Estimated by a model fitted to DFT

Task: estimate the surrogate DFT-HSE06 result for As interstitial migration in 4H-SiC (q = +1).
Answer: migration barrier 2 eV

Task: estimate the ML-estimated DFT-HSE06 result for an O–Cu defect pair (Oᵢ–Cu_Y) in cubic Y₂O₃ (Ia3̄, #206).
Answer: binding energy (positive if they attract) (Cu_Y(0) + O_i(0) → Cu_Y–O_i(0)) 1.18 eV

Q: What does ML-predicted DFT-HSE06 give for Sb interstitial migration in tetragonal SnO (q = +1)?
A: The migration barrier is 0.79 eV.

Task: estimate the ML-DFT-HSE06 result for a S–F defect pair (SAs–FAs) in GaAs (remark: shallow levels aren't counted).
Answer: transition level above valence band (+1/-1) 1.03 eV

Task: estimate the estimated DFT-HSE06 result for Li on Ge's site next to interstitial vanadium (V, which isn't a vacancy) in diamond-cubic Ge (Fd-3m).
Answer: binding energy (positive if they attract) (Li_Ge(-3) + vanadium_i(+2) → Li_Ge–vanadium_i(-1)) 2.17 eV

Task: estimate the ML-predicted DFT-HSE06 result for a Si–Re defect pair (Siᵢ–Re_Zr) in zircon (ZrSiO₄) (remark: shallow levels aren't counted).
Answer: transition level above valence band (+5/+4) 1.81 eV

Q: What does ML-predicted DFT-HSE06 give for W on In's site next to a vacancy of Ga in CuAu-I ordered InGaAs2 (P-4m2) (an ordered alloy)?
A: The binding energy (positive if they attract) (W_In(+1) + v_Ga(-1) → W_In–v_Ga(0)) is 1.52 eV.

Q: What does surrogate DFT-HSE06 give for a Mn–Ta defect pair (Mnᵢ–Ta_Si) in beta-Si₃N₄ (remark: shallow levels aren't counted)?
A: The transition level below conduction band (+2/+1) is 3.6 eV.

Q: What does ML-estimated DFT-HSE06 give for a W–Ta defect pair (WHf–TaHf) in m-HfO₂ (remark: shallow levels aren't counted)?
A: The transition level above valence band (-1/-2) is 5.34 eV.

Q: What does surrogate DFT-HSE06 give for a Mn–K defect pair (MnGa–KGa) in monoclinic Ga₂O₃ (remark: shallow levels aren't counted)?
A: The transition level above valence band (+2/+1) is 0.48 eV.

Q: What does ML-DFT-HSE06 give for As on W's site next to Ta on W's site in 2H-WSe2 (P63/mmc)?
A: The binding energy (positive if they attract) (As_W(0) + Ta_W(-1) → As_W–Ta_W(-1)) is 0 eV.

Q: What does surrogate DFT-r2SCAN give for Pd interstitial migration in rhombohedral LiTaO₃ (q = 0)?
A: The migration barrier is 0.8 eV.

Q: What does ML-estimated DFT-HSE06 give for a Li–C defect pair (Liᵢ–C_O) in α-quartz SiO₂ (P3₂21, #154)?
A: The binding energy (positive if they attract) (C_O(+2) + Li_i(+1) → C_O–Li_i(+3)) is -1.64 eV.

Task: estimate the ML-predicted DFT-HSE06 result for Sn on Ga's site next to interstitial Mn in wurtzite GaN (P63mc).
Answer: binding energy (positive if they attract) (between neutral defects) 0.1 eV

Task: estimate the ML-estimated DFT-HSE06 result for a N–C defect pair (NO–CO) in cubic Sc₂O₃ (Ia3̄, #206).
Answer: binding energy (positive if they attract) (Fermi level at mid-gap) 3.3 eV

Task: estimate the ML-estimated DFT-HSE06 result for Te on Si's site next to interstitial K in diamond cubic Si (Fd-3m) (remark: shallow levels aren't counted).
Answer: transition level below conduction band (+2/+1) 0.75 eV